Compound, Symmetry, System, Method, Remark, Result
CrSnF7, C2221, T = 300 K, ML-r²SCAN+U, -, lattice thermal conductivity without isotope scattering 2.89 W/(m·K)
"BeNb/HfO2, with 7 interfacial O atoms per nm²", -, -, ML-r2SCAN, a learned potential made the glass, rigid work of separation 3.13 J/m^2
InBiP2S6(101), P-1, from the bulk band edges, ML-r²SCAN+rVV10, -, ionization energy 6.05 eV
Pd(100) contact to 1L-WSSe (Se side down), -, -, ML-r²SCAN+rVV10, -, unrelaxed W_sep 1.32 J/m^2
La4GdNb3In, Pmma, -, ML-r2SCAN, -, K0 49.9 GPa
BaSr2MnNb2O9, P21, "neutral v_Mn, Mn-rich limit", ML-r2SCAN, -, defect formation energy 3.19 eV
MgZnC11SF28, P-1, -, ML-r2SCAN, without LO-TO splitting, highest optical phonon frequency at Γ 1419 cm⁻¹
BaTb2Te4, Pnma, (100) surface, an ML model of the study of adsorption in HSE06 (starting from r²SCAN's structures), -, Ead of S using HSE06 -0.01 eV
glassy Zr0.41Hf0.25Ba0.19Si0.15O1.81, -, -, ML-r²SCAN+rVV10, a learned potential made the glass, elastic modulus 94 GPa
NaVO3F, P-1, -, ML-r2SCAN, without LO-TO splitting, highest optical phonon frequency at Γ 1191 cm⁻¹
Ni2HgCd, Fdd2, (010) surface, ML-r2SCAN, -, F adsorption energy (r2SCAN) -0.14 eV
La3Mg2MnTe8, R-3m, -, ML-r2SCAN, -, unscreened plasma frequency 1.18 eV